Rough figures, taken from calculations and perturbed at random

{"compound": "fcc platinum", "system": "diffusion of Pt-site Al via Pt vacancies", "method": "approximate DFT-r2SCAN", "migration barrier (in all three dimensions) [eV]": 1.06}
{"compound": "α-quartz germanium dioxide", "system": "interstitial Fe (Fe_i) diffusion, q=+2, unpaired electrons: 4", "method": "approximate DFT-r2SCAN", "migration barrier (along [0 0 1]) [eV]": 0.05}
{"compound": "SiC", "space_group": "F-43m", "system": "Mo migration by the interstitial mechanism, 3C, charge +1, unpaired electrons: 1", "method": "approximate DFT-r2SCAN", "migration barrier (in all three dimensions) [eV]": 1.76}
{"compound": "zinc-blende ZnTe", "system": "interstitial Ar (Ar_i) diffusion, q=0", "method": "approximate DFT-r2SCAN", "migration barrier (in all three dimensions) [eV]": 0.89}
{"compound": "wurtzite beryllium oxide", "system": "interstitial In (In_i) diffusion, q=+3", "method": "approximate DFT-r2SCAN", "remark": "In r2SCAN a form with the displaced host atom further from the guest, or the host further rearranged, lies up to 0.2 eV below the lowest compact form", "migration barrier (within the (0 0 1) plane) [eV]": 2.38}
{"compound": "ordered crystalline IGZO", "system": "interstitial Sn (Sn_i) diffusion, q=+4", "method": "approximate DFT-r2SCAN", "remark": "In r2SCAN a form with the displaced host atom further from the guest, or the host further rearranged, lies up to 0.9 eV below the lowest compact form", "migration barrier (along [0 1 0]) [eV]": 1.21}
{"compound": "zinc-blende boron nitride", "system": "interstitial La (La_i) diffusion, q=+3", "method": "approximate DFT-r2SCAN", "remark": "In r2SCAN a form with the displaced host atom further from the guest, or the host further rearranged, lies up to 1.0 eV below the lowest compact form", "migration barrier (in all three dimensions) [eV]": 4.04}
{"compound": "InP", "space_group": "F-43m", "system": "N migration by the vacancy mechanism, zinc-blende, on P's site, paired with a vacancy of P, charge +1", "method": "approximate DFT-r2SCAN", "migration barrier (in all three dimensions) [eV]": 2.61}
{"compound": "bixbyite yttrium oxide", "system": "interstitial Ta (Ta_i) diffusion, q=+5", "method": "approximate DFT-r2SCAN", "remark": "r2SCAN's barrier changed by -0.42 eV from the smaller supercell to the larger, so it may not be converged in the cell's size; In r2SCAN a form with the displaced host atom further from the guest, or the host further rearranged, lies up to 0.8 eV below the lowest compact form", "migration barrier (in all three dimensions) [eV]": 1.33}
{"compound": "HfO2", "space_group": "Pca21", "system": "Nb migration by the vacancy mechanism, polar orthorhombic, on Hf's site, paired with a vacancy of Hf, charge -3", "method": "approximate DFT-r2SCAN", "remark": "The r2SCAN search in the smaller supercell gave a path whose top lies 0.3 eV above this path's highest saddle in that same cell", "migration barrier (along [0 0 1]) [eV]": 2.76}
{"compound": "zinc-blende boron arsenide", "system": "interstitial Zn (Zn_i) diffusion, q=+2", "method": "approximate DFT-HSE06", "migration barrier (in all three dimensions) [eV]": 1.48}
{"compound": "AlAs", "space_group": "F-43m", "system": "Se migration by the vacancy mechanism, zinc-blende, on As's site, paired with a vacancy of As, charge -2", "method": "approximate DFT-HSE06", "migration barrier (in all three dimensions) [eV]": 2.94}
{"compound": "bixbyite indium oxide", "system": "interstitial S (S_i) diffusion, q=+2", "method": "approximate DFT-r2SCAN", "migration barrier (in all three dimensions) [eV]": 1.55}
{"compound": "Al2O3", "space_group": "R-3c", "system": "Cl migration by the vacancy mechanism, corundum, on O's site, paired with a vacancy of O, charge +1", "method": "approximate DFT-r2SCAN", "remark": "At the highest saddle the closed shell isn't the lowest electronic state", "migration barrier (within the (0 0 1) plane) [eV]": 4.39}
{"compound": "Y3Al5O12", "space_group": "Ia-3d", "system": "Ti migration by the interstitial mechanism, garnet, charge +2, unpaired electrons: 2", "method": "approximate DFT-HSE06", "migration barrier (in all three dimensions) [eV]": 1.49}
{"compound": "zinc-blende ZnS", "system": "interstitial Sb (Sb_i) diffusion, q=-1", "method": "approximate DFT-HSE06", "remark": "In r2SCAN a form with the displaced host atom further from the guest, or the host further rearranged, lies up to 0.2 eV below the lowest compact form", "migration barrier (in all three dimensions) [eV]": 0.31}
{"compound": "hexagonal lanthanum oxide", "system": "interstitial Ti (Ti_i) diffusion, q=+4", "method": "approximate DFT-HSE06", "remark": "The lowest form's or the saddle's largest moves, in the smaller cell and then in HSE06, add up to over 0.8 Å, so HSE06's value is less sure", "migration barrier (within the (0 0 1) plane) [eV]": 0.52}
{"compound": "tetragonal tin monoxide", "system": "interstitial Mn (Mn_i) diffusion, q=+2, unpaired electrons: 5", "method": "approximate DFT-r2SCAN", "migration barrier (within the (0 0 1) plane) [eV]": 0.7}
{"compound": "MgO", "space_group": "Fm-3m", "system": "In migration by the interstitial mechanism, rock-salt, charge +3", "method": "approximate DFT-r2SCAN", "remark": "In r2SCAN a form with the displaced host atom further from the guest, or the host further rearranged, lies up to 0.9 eV below the lowest compact form", "migration barrier (in all three dimensions) [eV]": 2.1}
{"compound": "HfSiO4", "space_group": "I41/amd", "system": "N migration by the vacancy mechanism, zircon-type, on O's site, paired with a vacancy of O, charge -1", "method": "approximate DFT-r2SCAN", "remark": "At the highest saddle the closed shell isn't the lowest electronic state", "migration barrier (along [0 1 0]) [eV]": 4.27}
{"compound": "wurtzite zinc oxide", "system": "diffusion of Zn-site Sc via Zn vacancies, q=-1", "method": "approximate DFT-r2SCAN", "migration barrier (within the (0 0 1) plane) [eV]": 0.84}
{"compound": "fcc silver", "system": "diffusion of Ag-site Re via Ag vacancies", "method": "approximate DFT-r2SCAN", "remark": "The lowest form has the vacancy as far from the guest as the definition allows, so they may repel, and be kept together only by the definition", "migration barrier (in all three dimensions) [eV]": 0.95}
{"compound": "ZrSiO4", "space_group": "I41/amd", "system": "Au migration by the interstitial mechanism, zircon-type, charge -1", "method": "approximate DFT-r2SCAN", "migration barrier (along [0 0 1]) [eV]": 0.74}
{"compound": "diamond-cubic silicon", "system": "diffusion of Si-site Sb via Si vacancies, q=+1", "method": "approximate DFT-r2SCAN", "migration barrier (in all three dimensions) [eV]": 1.26}